About these data: all values are estimated by a machine-learned model of the named method and are neither calculated nor measured. Some random noise has been added.

For the work of separation after relaxation for In(101) in contact with TiSi-terminated Ti₅Si₃(101̄1) across an interface containing Zr at a dose of 2.5e14 cm^-2 (remark: not checked against measurements), the surrogate r2SCAN value is about 2.1 J/m^2.
For Au(001) deposited over O at 1/3 monolayer coverage on VC(001) (remark: this method has passed no lab check, and failed one on pairs that react), surrogate r2SCAN+rVV10 gives the relaxed work of separation (impurity left on the energetically preferred surface) as 0.9 J/m^2.
Turning to the interface between W(110) and baddeleyite-structured HfO₂(001) containing N impurities at 4.4e14 cm⁻² (remark: not checked against measurements), the surrogate r2SCAN relaxed adhesion energy (work per area to split the interface, minimized over which surface keeps the impurity) amounts to about 1.6 J/m^2.
Note on Nb(110)/BaO-terminated BaTiO₃(001) with O at 13.7 atoms per nm² between film and substrate (remark: not checked against measurements): work of adhesion (energy per area to part the interface into relaxed surfaces, leaving the impurity where the energy is lower) with surrogate r2SCAN is 0.73 J/m^2.
The surrogate r2SCAN relaxed adhesion energy (work per area to split the interface, minimized over which surface keeps the impurity) for the Pd(111)/Ta₂O₅(100) interface with an amount of B equivalent to 1/3 ML (remark: not checked against measurements) is about 1.1 J/m^2.
For reference, the surrogate r2SCAN+rVV10 impurity-modified work of separation for an overlayer of Al(001) on Ti-terminated TiB₂(0001) with 1.1e15 atoms/cm² of Cl at the buried interface (remark: this method has passed no lab check, and failed one on pairs that react) is 0.3 J/m^2.
Surrogate r2SCAN film-substrate work of separation (including relaxation, with the impurity remaining on the surface where it is more stable) for Au(111)/SrF₂(111) with 2.0 atoms/nm² of Cl between film and substrate (remark: not checked against measurements): 0.01 J/m^2.
